Neural-network predictions for known or invented materials

With ML-r²SCAN+rVV10, we obtain for Cd2IP (Pna21) a hole effective mass m_h* of 1.15 mₑ.